amorphous ZnAlOx (Zn:Al = 63:37) by ML-DFT-r2SCAN (remark: a learned potential made the glass) → ε_s 10.5
amorphous B52Si30Zr18 oxide by ML-DFT-r2SCAN (remark: a learned potential made the glass) → ε_s 5.65